Surrogate-model predictions for materials that may not exist:

monoclinic As4 B1 In1 K6 (C2/c) by ML-r²SCAN and r²SCAN+rVV10 -> static dielectric constant 9.9
orthorhombic cadmium iodide (110) surface (Pca2$_{1}$) by ML-r²SCAN+rVV10 -> valence band maximum below the vacuum level 6.49 eV
rhombohedral In3 Te8 Ti1 Y3 (R$\bar{3}$m) by ML-r²SCAN+rVV10 -> compression modulus 31.6 GPa
tetragonal La5 S8 Tl1 (I$\bar{4}$) by ML-rev-vdW-DF2 -> estimated band gap 1.46 eV
hexagonal Ca1 Mo13 P9 (P$\bar{6}$m2), Mo/Ca site exchange, charge: 0 by ML-r2SCAN -> close anti-site pair energy 2.90 eV
SiO$_{2}$ (100) [P4$_{1}$2$_{1}$2] deposited on TiSi (001) by ML-r²SCAN+rVV10 (remark: this method failed a lab check) -> interface separation energy 2.46 J/m2
boron in tungsten at 750 K by ML-r2SCAN -> ΔG$_{seg}$ at grain boundaries -3.41 eV
amorphous 48.1Nb$_{2}$O$_{5}$-51.9HfO$_{2}$ (mol%) by ML-r²SCAN+rVV10 (remark: a learned potential made the glass) -> Young's modulus E 87 GPa
amorphous 33.3Nb$_{2}$O$_{5}$-66.7SnO$_{2}$ (mol%) by ML-r²SCAN with HSE06's shift (remark: a learned potential made the glass; this method failed a lab check) -> estimated E$_{g}$ (Tauc) 3.87 eV
rhombohedral Ag1 O2 Tm1 (R$\bar{3}$m), interstitial O by ML-r²SCAN with HSE06 band edges (remark: further charges may be stable; 4f levels left out) -> (+/0) charge transition level above the VBM 0.69 eV
tetragonal Ce1 Rb1 Se4 Sn1 (P4/nbm), interstitial Rb, in the growth that favours it most by ML-r²SCAN with HSE06 band edges (remark: further charges may be stable) -> formation energy for E$_{F}$ in the middle of the band gap 1.36 eV
rhombohedral calcium zirconate (R3c) by ML-HSE06 -> electronic contribution to the dielectric constant 3.88
β-Al$_{1.5}$In$_{0.25}$Ga$_{0.25}$O$_{3}$/β-AlGa$_{0.75}$In$_{0.25}$O$_{3}$, coherently strained to (010)-oriented β-Ga$_{2}$O$_{3}$ by an ML model of a dielectric-dependent hybrid with spin–orbit coupling (remark: this method failed a lab check) -> valence-band offset (β-Al$_{1.5}$In$_{0.25}$Ga$_{0.25}$O$_{3}$ minus β-AlIn$_{0.25}$Ga$_{0.75}$O$_{3}$) -0.11 eV
orthorhombic Al1 Ba2 Bi1 Te5 (Pnma), Te on the Bi site by ML-r²SCAN+rVV10 with HSE06 band edges (remark: further charges may be stable) -> (+/0) charge transition level above the VBM 0.76 eV
SiO$_{2}$/HfO$_{2}$ (amorphous, oxide dipole layer with Ag/Y = 75/25) by ML-r2SCAN (remark: a learned potential made the glass; this method failed a lab check; the HfO2 is largely crystalline) -> ΔVt -0.892 V
BaCrSO6 (C2) by ML-r²SCAN and HSE06 -> static dielectric constant 12.2
Rh (111) bonded to LaAlO$_{3}$ (11$\bar{2}$0) by ML-r²SCAN+rVV10 (remark: this method failed a lab check) -> work of interfacial separation per unit area 1.49 J/m2
ZrCoSF7 (P-1) by ML-r²SCAN+rVV10 -> shear modulus of elasticity 14.7 GPa
YIr$_{2}$ (110) deposited on monoclinic MoTe$_{2}$ (001) by ML-r²SCAN+rVV10 (remark: this method failed a lab check) -> interface separation energy 1.65 J/m2
amorphous 58Sc$_{2}$O$_{3}$-42Ta$_{2}$O$_{5}$ (mol%) by ML-r²SCAN+rVV10 (remark: a learned potential made the glass) -> mass density 6.07 g/cm^3
cubic Al2 Mo1 O6 (Fd$\bar{3}$m) by ML-r2SCAN -> ε$_{∞}$ (r2SCAN) 3.80
Be (0001) bonded to NiSi$_{2}$ (111) by ML-r²SCAN+rVV10 (remark: this method failed a lab check) -> work of interfacial separation per unit area 2.13 J/m2
SiO$_{2}$/HfO$_{2}$ (amorphous, oxide dipole layer with Ge/Tl = 50/50) by ML-r2SCAN (remark: a learned potential made the glass; this method failed a lab check; the HfO2 is largely crystalline) -> ΔVt -0.807 V
amorphous Ge$_{31}$As$_{43}$In$_{23}$Te$_{3}$ by ML-r²SCAN+rVV10 (remark: a learned potential made the glass) -> mass density 5.71 g/cm^3
β-In$_{0.5}$Al$_{0.5}$GaO$_{3}$/β-Ga$_{1.25}$Al$_{0.75}$O$_{3}$, coherently strained to ($\bar{2}$01)-oriented β-Al$_{0.75}$Ga$_{1.25}$O$_{3}$ by an ML model of a dielectric-dependent hybrid with spin–orbit coupling (remark: this method failed a lab check) -> conduction-band offset (β-Al$_{0.75}$Ga$_{1.25}$O$_{3}$ minus β-Al$_{0.5}$In$_{0.5}$GaO$_{3}$) 0.60 eV
KTaO$_{3}$/LaSc$_{0.5}$Ga$_{0.5}$O$_{3}$, coherently strained to (001)-oriented Ba$_{0.5}$Pb$_{0.5}$TiO$_{3}$ by an ML model of a dielectric-dependent hybrid with spin–orbit coupling (remark: this method failed a lab check) -> conduction-band offset (LaGa$_{0.5}$Sc$_{0.5}$O$_{3}$ minus KTaO$_{3}$) 2.96 eV
monoclinic Br6 Cr1 K2 Tl1 (P2$_{1}$/c) by ML-r²SCAN+U+rVV10 -> effective mass of a hole (m*$_{h}$) 1.34 m_e
monoclinic Fe2 O12 Te3 (P2$_{1}$/c) by ML-r²SCAN+U -> compression modulus 106 GPa
fluorite calcium fluoride, O on the F site by ML-HSE06 (remark: further charges may be stable) -> (0/-) charge transition level above the VBM 4.26 eV
Zr5O9 (P-1) by ML-r2SCAN -> formation energy -3.60 eV atom⁻¹
Bi(0001) on BiOCl(001) (matlockite structure) by ML-r²SCAN+rVV10 with HSE06 band edges -> n-type SBH -0.03 eV
tetragonal Au8 B3 Ga4 Mn6 Sb3 (I4$_{1}$/amd) by ML-r2SCAN -> shear modulus of elasticity 32.1 GPa